Values estimated by a neural network

CoHfNi (Imma), (121)-oriented surface
functional: ML-RPBE
DFT-RPBE CO adsorption energy: -2.10 eV

GaP (110) [F$\bar{4}$3m]/AgInO$_{2}$ (01$\bar{1}$2) [R$\bar{3}$m] stack
functional: ML-r2SCAN+rVV10
remark: this method failed a lab check
W$_{sep}$: 0.98 J m-2

Ge$_{6}$PdY$_{2}$ (C2/m), (100)-oriented surface
functional: ML-r²SCAN
work function: 4.28 eV

AuRh$_{2}$V (I4/mmm), single Au ↔ V site swap, charge: 0
functional: ML-r²SCAN
swap energy ΔE$_{swap}$ for two nearby atoms: 0.63 eV

R32 Ni3Se2(10-11) on P42/mnm GeO2(100)
functional: ML-r2SCAN+rVV10 with HSE06 band edges
remark: this method failed a lab check
electron Schottky barrier: -0.11 eV

Mg2Sn2Sb3P (C2)
functional: ML-r2SCAN+rVV10
shear elastic modulus: 20.5 GPa

GdN$_{2}$Ni$_{2}$P (I4/mmm)
functional: ML-GGA-PBEsol
room-temperature resistivity: 33.9 uOhm cm

TaC/AlP (110)
functional: ML-r²SCAN
interfacial energy γ: 1.24 J m-2

Lu19Hf13N32 (R32)
functional: ML-r²SCAN
predicted energy band gap: 0.00 eV

junction between ZnSe and Ge$_{0.96875}$Sn$_{0.03125}$, pseudomorphic on Si$_{0.71875}$Ge$_{0.28125}$(001)
functional: ML-HSE06 + spin-orbit coupling
remark: this method failed a lab check
band offset VBM(ZnSe) − VBM(Ge$_{0.96875}$Sn$_{0.03125}$): -1.58 eV

BiNbO$_{4}$ (010) [Pnna]/Sb$_{2}$Te$_{2}$Se (0001) [R$\bar{3}$m]
functional: ML-r2SCAN+rVV10 with HSE06 band edges
band offset VBM(BiNbO$_{4}$) − VBM(Sb$_{2}$Te$_{2}$Se): -1.33 eV

O$_{3}$Ti$_{6}$W (P6$_{3}$/mmc), (0001)-oriented surface
functional: ML-r²SCAN
work function: 4.45 eV

film of Mg$_{2}$Nb$_{2}$O$_{7}$ on single-layer WS$_{2}$
functional: ML-r2SCAN with hybrid band edges
remark: a learned potential made the glass; this method failed a lab check
band offset CBM(Mg$_{2}$Nb$_{2}$O$_{7}$) − CBM(WS$_{2}$): 1.12 eV

amorphous As13Si6S81
functional: ML-r2SCAN+D3
remark: a learned potential made the glass
energy of formation: -0.09 eV atom⁻¹

Ge$_{0.79}$Al$_{0.21}$O$_{1.29}$N$_{0.41}$ glass
functional: ML-r²SCAN
remark: a learned potential made the glass
energy of formation: -1.88 eV atom⁻¹

C40 niobium digermanide, (11$\bar{2}$2)-oriented surface
functional: an ML model of the study of adsorption in HSE06+D4 (starting from r2SCAN's structures)
O adsorption energy (HSE06+D4): -0.79 eV